Estimates, from a fitted model

# ML-estimated Debye temperature [K]
DyPIr | 266
EuMnP | 295
Mg2Ag(CuO2)4 | 426
Sr0.42Ni4Sn4.98Sb7.02 | 271
K0.95Ni1.86Se1.4S0.6 | 221
LiCaRe9As22 | 339
TiInGa2 (Fm-3m) | 363
NaCd3Ru4O12 | 443
CaC3Si4 | 709
Yb4Ni4Sb (Pbam) | 218
OSnTe2 | 173
HfRu2 | 311
Sc2PdGe3 | 333
SPd2Ge (I4/mmm) | 229
Zr0.3Hf0.7SSe | 217
TaSiSe2 | 237